{"compound": "Nb₂NiS₆ bilayer", "method": "ML-r2SCAN+rVV10", "remark": "this method failed a lab check", "interlayer separation energy [J/m2]": 0.34}
{"compound": "Ca3Al on amorphous Al2O3", "method": "ML-DFT-r2SCAN", "remark": "a learned potential made the glass; this method failed a lab check", "metal gate effective work function [eV]": 3.2}
{"compound": "Ba₂CuAu₆Sn", "space_group": "P222, orthorhombic", "method": "ML-DFT-r2SCAN", "compression modulus [GPa]": 70}
{"compound": "ordered K₀.₆Rb₀.₄AlBi₂", "space_group": "Pnma, orthorhombic", "method": "ML-r2SCAN+rVV10", "m_e* [m0]": 0.6}
{"compound": "Ru₃Os₂AlSi₄", "space_group": "P4/mmm, tetragonal", "system": "(001)-oriented surface", "method": "ML-RPBE", "DFT (RPBE) adsorption energy for Cl* [eV]": -1.2}
{"compound": "Mn3Co", "space_group": "Fm-3m", "method": "ML-DFT-r2SCAN", "average linear thermal expansion coefficient at 300 K [ppm/°C]": 14}
{"compound": "melt-quenched amorphous Te-Ge-As-Si (6 at.% Ge, 3 at.% As and 1 at.% Si, balance Te)", "method": "ML-r2SCAN+D3", "remark": "a learned potential made the glass", "formation energy [eV/atom]": 0.1}
{"compound": "silicon(111) with an erbium arsenide overlayer, with interfacial Ag", "method": "ML-DFT-r2SCAN", "interfacial energy σ [J/m2]": 1.0}
{"compound": "Al₂₇As₂₆N", "space_group": "P1, triclinic", "system": "H at an interstitial site", "method": "ML-r2SCAN with HSE06 band edges", "remark": "further charges may be stable", "charge-state transition level (+1/0) referenced to the VBM [eV]": 1.0}
{"compound": "bilayer PbBi2S4", "method": "ML-r2SCAN+rVV10", "remark": "this method failed a lab check", "interlayer separation energy [J/m2]": 0.28}
{"compound": "amorphous Si71Ca29 oxynitride with 39% N", "method": "ML-r2SCAN+rVV10", "remark": "a learned potential made the glass", "Young's modulus E [GPa]": 110}
{"compound": "Sc₃P₂S", "space_group": "Pmm2, orthorhombic", "method": "ML-DFT-r2SCAN", "compression modulus [GPa]": 101}
{"compound": "ZnCoSi₂O₆", "space_group": "P1̄, triclinic", "method": "ML-r2SCAN+U", "m_e* [m0]": 7}
{"compound": "LiAl₂NbN₄", "space_group": "P2/m, monoclinic", "method": "ML-DFT-r2SCAN", "compression modulus [GPa]": 207}
{"compound": "melt-quenched amorphous boron germanium sodium silicon oxide (B₀.₃₁Ge₀.₂₅Na₀.₂₄Si₀.₂O₁.₄₈₅)", "method": "ML-r2SCAN with HSE06's shift", "remark": "a learned potential made the glass; this method failed a lab check", "estimated optical band gap E_g from the Tauc plot [eV]": 5.4}
{"compound": "Zn6PdO8", "space_group": "Fm-3m", "method": "ML-DFT-r2SCAN", "optical dielectric constant": 5.4}